Machine-learning estimates, not calculations

A nearest-neighbor pair of a Zn atom occupying a Zr site and C replacing an O atom in monoclinic ZrO2 in P21/c was studied in surrogate HSE06, where its binding energy of the -4 complex equals -0.7 eV.

Mn interstitial in the +3 charge state in InP (zinc-blende) was studied in ML-r2SCAN, where its energy barrier for diffusion (excluding formation) equals 1.21 eV.

As on the Y site paired with the O vacancy in bixbyite Y2O3 was studied in ML-predicted HSE06 (remark: shallow levels aren't counted), where its 0/-1 level, VBM-referenced equals 3.94 eV.

Within surrogate HSE06, Si on Zr's site next to interstitial Cu in Hf0.5Zr0.5O2 in hafnia's polar orthorhombic form, with Hf and Zr in alternate (001) planes is found to have a binding energy with the Fermi level at the host's own trapped hole's level of 0.56 eV.

The P-on-Si substitution and an extra Cu atom between lattice sites side by side in SiGe, ordered as zinc blende (the real alloy is random) was studied in surrogate HSE06, where its binding energy of the complex formed via P_Si(+1) + Cu_i(-1) → P_Si–Cu_i(0) equals 0.61 eV.

Ta substituting for Cu in the first coordination shell of a single Zn atom replacing Cu in cuprite Cu2O was studied in surrogate HSE06, where its binding energy of the pair in charge state +2 equals -0.03 eV.

Within estimated HSE06, a complex of O on the N site and W in place of one B atom in h-BN is found to have a binding energy (Fermi level at the conduction band's bottom) of 3.05 eV.

Ca on Be's site next to Ti on Be's site in wurtzite BeO in P63mc was studied in ML-HSE06, where its binding energy (positive if they attract) (Ca_Be(0) + Ti_Be(-2) → Ca_Be–Ti_Be(-2)) equals 0.84 eV.

Within surrogate HSE06, Ba occupying one Ga site with one Li atom in place of a host Ga atom as its nearest neighbour in monoclinic Ga2O3 is found to have a stabilization energy of the pair in Ba_Ga(0) + Li_Ga(0) → Ba_Ga–Li_Ga(0) of 2.32 eV.

Within estimated r2SCAN, Lu migration by the interstitial mechanism in YOF in R-3m (rhombohedral, charge +1) is found to have a migration barrier of 1.87 eV.

Within ML-estimated HSE06, Cl on O's site next to S on O's site in α-Al2O3 in R-3c is found to have a binding energy (positive if they attract) (Fermi level at the valence band's top) of -0.69 eV.

Mn_i [+3] in SiC in F-43m (3C) was studied in surrogate r2SCAN, where its migration enthalpy equals 3.3 eV.

Within ML-predicted HSE06, oxygen substituting for nitrogen next to interstitial beryllium in wurtzite GaN is found to have an energy lowering upon pairing, O_N(+1) + Be_i(+2) + 2 e⁻ → O_N–Be_i(+1) of 0.04 eV.

O in interstitial configuration carrying total charge 0 in diamond was studied in ML-predicted r2SCAN, where its migration enthalpy equals 3.51 eV.

Within ML-predicted HSE06, the Sr_La substitutional defect with the Ti-on-La substitution as its nearest neighbour in hexagonal La2O3 is found to have a neutral-state association energy of 3.63 eV.

O on F's site next to Ta on Ca's site in fluorite CaF2 was studied in surrogate HSE06, where its binding energy (positive if they attract) (O_F(-1) + Ta_Ca(0) → O_F–Ta_Ca(-1)) equals 0.59 eV.

A vacant O site beside Se replacing an O atom in alpha-quartz SiO2 in P3221 was studied in ML-HSE06, where its pair binding energy for a Fermi level at the conduction band's bottom equals 1.07 eV.

Be at a site normally held by Zn as a nearest neighbour of the Zn_Ga substitutional defect in InGaZnO4 in P2/m (an ordered alloy) was studied in estimated HSE06 (remark: shallow levels aren't counted), where its thermodynamic 0/-1 level above the valence band equals 0.8 eV.

Within ML-predicted HSE06, a complex of one Lu atom in place of a host In atom and the Hf_In substitutional defect at nearest-neighbour separation in bixbyite In2O3 in Ia-3 is found to have a neutral complex dissociation energy of 0.06 eV.

Within ML-predicted HSE06, a single Sc atom replacing Si with the C_Si substitutional defect as its nearest neighbour in diamond cubic Si in Fd-3m is found to have a binding energy (attraction positive) for C_Si(0) + Sc_Si(0) → C_Si–Sc_Si(0) of 0.91 eV.

A single Fe interstitial directly beside F at a site normally held by Te in zinc-blende CdTe was studied in ML-predicted HSE06, where its binding energy of the complex formed via F_Te(+1) + Fe_i(+2) → F_Te–Fe_i(+3) equals -0.26 eV.

Within surrogate r2SCAN, Sr substituting Ti and migrating via a Ti vacancy in TiN (rock-salt) is found to have a migration energy of 3.83 eV.

The C_Se–V_Se complex in charge state +2 in ZnSe (zinc-blende) was studied in ML-r2SCAN, where its migration enthalpy equals 1.72 eV.

A complex of a vacant N site and the N vacancy at nearest-neighbour separation in β-Si3N4 in P63/m was studied in surrogate HSE06, where its binding energy associated with v_N(-2) + v_N(-1) → v_N–v_N(-3) equals 0.6 eV.